Surrogate-model predictions

zinc-blende InP (F-43m), hydrogen atom at an interstitial site paired with an O_i interstitial / estimated HSE06 / binding energy with pair and constituents neutral: 0.43 eV